{"compound": "amorphous Al84Pb11Fe5 oxynitride with 50% N", "method": "ML-r²SCAN+rVV10", "remark": "a learned potential made the glass", "energy of formation from the elements [eV/atom]": -2.05}
{"compound": "As14Ba3", "space_group": "#4", "method": "ML-r²SCAN", "static dielectric constant ε0": 15.1}